amorphous Ni72Fe18P10; ML-r2SCAN (remark: a learned potential made the glass; the modulus is about 15% above a fully relaxed glass's); Young's modulus (Y) 125 GPa
ScSi(001) on top of NaInS$_{2}$(10$\bar{1}$4); ML-r2SCAN+rVV10 with HSE06 band edges (remark: this method failed a lab check); Schottky barrier to the conduction band 0.28 eV
K(110)/ZrO2-ended BaZrO$_{3}$(001) (cubic perovskite structure) interface; ML-r2SCAN+rVV10 (remark: this method failed a lab check); work of separation 0.61 J m-2
NaSr3PtO6 (space group R-3c), (10-11) surface; ML-r2SCAN; work function Φ 3.42 eV
Pt3Sn on AlGaAs2(001); ML-r2SCAN with HSE06 band edges (remark: this method failed a lab check); Schottky barrier to the conduction band 0.93 eV
CuFe2Se3 (space group Pnma); ML-HSE06; ε$_{inf}$ 10.1
rhombohedral GaF$_{3}$, at 300 kelvin; ML-r2SCAN; lattice thermal conductivity without isotope scattering 12.4 W m-1 K-1
Tl$_{3}$VO$_{4}$(1 1 1) (space group I$\bar{4}$3m, #217), from the bulk band edges; ML-HSE06; ionisation energy 5.91 eV
RuSe$_{2}$(100) with a tetragonal GeO$_{2}$(101) overlayer; ML-r2SCAN+rVV10 with HSE06 band edges; valence-band edge of the film above that of the substrate -1.83 eV
Cr(110) contact to 1L-SnSe$_{2}$; ML-r2SCAN+rVV10; unrelaxed W$_{sep}$ 6.41 J m-2
HfAs (space group P63/mmc); ML-r2SCAN; electron-phonon resistivity at 300 K 38.9 μΩ·cm
Cs$_{2}$Pd$_{2}$Cd (space group R$\bar{3}$m, #166); ML-r2SCAN+rVV10; formation energy -0.13 eV atom⁻¹